This document contains no calculations or measurements, only machine-learned estimates of what each named method would give. Some random noise has been added.

For the 1NN complex of a single Ni interstitial with one Pt atom in an interstitial position in rutile GeO2 (remark: all defects neutral), the defect-pair binding energy expected from ML-predicted HSE06 is 0.91 eV.
The ML-predicted HSE06 pairing energy (isolated neutral defects minus neutral pair, positive if bound) for zinc-blende CdTe containing the Cd vacancy and C occupying one Te site as nearest neighbours is 0.35 eV.
Method: ML-predicted HSE06; property: pairing energy (isolated neutral defects minus neutral pair, positive if bound); structure: S on the O sublattice directly beside Se substituting for O in hafnon, HfSiO4; value: -0.46 eV.
[ML-predicted HSE06] The binding energy (neutral pair relative to its separate neutral parts, positive if bound) for an extra S atom between lattice sites and one H atom in place of a host O atom side by side in wurtzite ZnO is about 2.79 eV.
With the ML-predicted HSE06 functional, the pair stabilization energy (energy saved by combining two neutral defects into a neutral complex) for zinc-blende GaSb with one F atom in place of a host Sb atom sitting right next to Se on the Sb sublattice works out to 0.3 eV.
